Estimated by a model fitted to DFT

With ML-predicted r2SCAN+rVV10, we obtain for AlGaAs2(001) [P-4m2] [zincblende (100)] on top of RbF(100) [Fm-3m] a work of separation of 0.6 J/m^2.
Calculations on a CuPd(110)/AlF3(10−10) stack with ML-predicted r2SCAN+rVV10 (remark: this method failed a lab check: a work of adhesion's change between two substrates) yield a work of separation of 0.3 J/m^2.